Machine-learning estimates, not calculations

## sapphire (Al₂O₃), Cu interstitial paired with a Hf dopant on an Al site (Cuᵢ–Hf_Al)
estimated hybrid DFT (HSE06) results
complex binding energy (positive means attraction) for Hf_Al• + Cuᵢ••• ⇌ (Hf_Al–Cuᵢ)••••: -1.12 eV